ML-r²SCAN+rVV10 predicts that a film of hexagonal PtSb(10-11) on tetragonal AgTaF6(102) (remark: this method failed a lab check) has an ideal work of separation (W_sep) of 0.59 J/m2. ML-r²SCAN+rVV10 gives a film of tetragonal Ti5Si4(101) on TiO2(100) [P42/mnm], lattice match 2 (remark: this method failed a lab check) an ideal work of separation (W_sep) of 2.10 J/m2. ML-r²SCAN+rVV10 predicts that a film of cubic CdTe(110) on Ruddlesden-Popper Ba2ZrS4(001) (remark: this method failed a lab check) has an ideal work of separation (W_sep) of 0.35 J/m2. ML-r²SCAN+rVV10 predicts that a film of bcc V(100) on double perovskite Ca3WO6(001) (remark: this method failed a lab check) has an ideal work of separation (W_sep) of 2.51 J/m2. ML-r²SCAN+rVV10 gives a film of zircon-type NbBO4(100) on cubic LaRu2(110) (remark: this method failed a lab check) an ideal work of separation (W_sep) of 2.23 J/m2. ML-r²SCAN+rVV10 gives a film of tetragonal SnO(001) on tetragonal Bi2O2Se(112) (remark: this method failed a lab check) an ideal work of separation (W_sep) of 0.40 J/m2. ML-r²SCAN+rVV10 gives a film of tetragonal K2PdCl4(111) on sulvanite-type Cu3VSe4(100) (remark: this method failed a lab check) an ideal work of separation (W_sep) of 0.60 J/m2. ML-r²SCAN+rVV10 gives a film of tetragonal TaO2(100) on rhombohedral BaSnF6(11-20) (remark: this method failed a lab check) an ideal work of separation (W_sep) of 1.40 J/m2. ML-r²SCAN+rVV10 gives a film of tetragonal MnGa(001) on bcc Mo(100) (remark: this method failed a lab check) an ideal work of separation (W_sep) of 4.22 J/m2. ML-r²SCAN+rVV10 predicts that a film of cubic ErAuSn(110) on tetragonal ZrO2(100) (remark: this method failed a lab check) has an ideal work of separation (W_sep) of 1.62 J/m2. ML-r²SCAN+rVV10 predicts that Pca21 ZrO2(100) on Pnnm Zr2Se(100) (remark: this method failed a lab check) has an ideal work of separation (W_sep) of 1.97 J/m2. ML-r²SCAN+rVV10 predicts that a film of CsCl-type SmRh(100) on hexagonal Si3N4(10-10) (remark: this method failed a lab check) has an ideal work of separation (W_sep) of 3.37 J/m2. ML-r²SCAN+rVV10 predicts that Fm-3m PtIn2(111) on P4/mbm KAlF4(001) (remark: this method failed a lab check) has an ideal work of separation (W_sep) of 0.20 J/m2. ML-r²SCAN+rVV10 gives a film of zircon-type ZrSiO4(100) on rhombohedral CuRhO2(10-14), lattice match 2 (remark: this method failed a lab check) an ideal work of separation (W_sep) of 1.56 J/m2. ML-r²SCAN+rVV10 predicts that a film of monoclinic Sr2Ru3O10(100) on hexagonal NbSi2(0001) (remark: this method failed a lab check) has an ideal work of separation (W_sep) of 2.86 J/m2. ML-r²SCAN+rVV10 predicts that a film of hexagonal GaN(10-10) on orthorhombic SiSe2(110), lattice match 4 (remark: this method failed a lab check) has an ideal work of separation (W_sep) of 0.36 J/m2. ML-r²SCAN+rVV10 predicts that a film of A15 Nb3Te(110) on cubic GaSb(110) (remark: this method failed a lab check) has an ideal work of separation (W_sep) of 3.10 J/m2. ML-r²SCAN+rVV10 predicts that a film of cubic SrF2(110) on cubic RbCl(100) (remark: this method failed a lab check) has an ideal work of separation (W_sep) of 0.35 J/m2. ML-r²SCAN+rVV10 gives a film of cubic NaF(100) on cubic Na2Se(110), lattice match 2 (remark: this method failed a lab check) an ideal work of separation (W_sep) of 0.30 J/m2. ML-r²SCAN+rVV10 gives P4/mbm Hf3Ge2(110) on P63/mmc Ru(0001) (remark: this method failed a lab check) an ideal work of separation (W_sep) of 4.88 J/m2. ML-r²SCAN+rVV10 gives R-3m BaTiF6(10-10) on Fm-3m TaN(100), fit 2 (remark: this method failed a lab check) an ideal work of separation (W_sep) of 1.05 J/m2. ML-r²SCAN+rVV10 predicts that a film of orthorhombic CoB(110) on orthorhombic CoGe2(201) (remark: this method failed a lab check) has an ideal work of separation (W_sep) of 3.24 J/m2. ML-r²SCAN+rVV10 predicts that P3121 BaZnO2(01-12) on Pn-3m Cu2O(110) (remark: this method failed a lab check) has an ideal work of separation (W_sep) of 1.66 J/m2. ML-r²SCAN+rVV10 gives F-43m CdS(110) on Cm InGa3N4(010) [wurtzite (11-20)] (remark: this method failed a lab check) an ideal work of separation (W_sep) of 0.95 J/m2. ML-r²SCAN+rVV10 predicts that a film of cubic Nb3Al2C(100) on hexagonal CdSe(10-10) (remark: this method failed a lab check) has an ideal work of separation (W_sep) of 1.72 J/m2. ML-r²SCAN+rVV10 gives a film of tetragonal Nb5Se4(110) on cubic Nb3Pt(110) (remark: this method failed a lab check) an ideal work of separation (W_sep) of 2.68 J/m2. ML-r²SCAN+rVV10 predicts that R-3m MgAl2Se4(0001) on R-3m RbHoS2(11-20) (remark: this method failed a lab check) has an ideal work of separation (W_sep) of 0.24 J/m2. ML-r²SCAN+rVV10 predicts that a film of delafossite PtCoO2(0001) on tetragonal AgGaS2(101) (remark: this method failed a lab check) has an ideal work of separation (W_sep) of 2.97 J/m2. ML-r²SCAN+rVV10 gives a film of orthorhombic SrV2O6(001) on cubic Ge(111) (remark: this method failed a lab check) an ideal work of separation (W_sep) of 0.81 J/m2. ML-r²SCAN+rVV10 predicts that a film of hexagonal BaAg5(0001) on tetragonal BiOI(001), lattice match 2 (remark: this method failed a lab check) has an ideal work of separation (W_sep) of 0.53 J/m2. ML-r²SCAN+rVV10 predicts that Pa-3 SrN2O6(111) on Fddd Ag2SO4(001), fit 2 (remark: this method failed a lab check) has an ideal work of separation (W_sep) of 0.49 J/m2. ML-r²SCAN+rVV10 predicts that a film of tetragonal Nb3Si(100) on orthorhombic Ba2PdF6(100), lattice match 2 (remark: this method failed a lab check) has an ideal work of separation (W_sep) of 2.11 J/m2.